Within ML-DFT (r2SCAN), CoCuPd2 (No. 187) is found to have a reflectance (550 nm) of 64.7 %.

Within ML-DFT (r2SCAN), Ba3Ga3NiRu (P-62m) is found to have a reflectance (550 nm) of 49.3 %.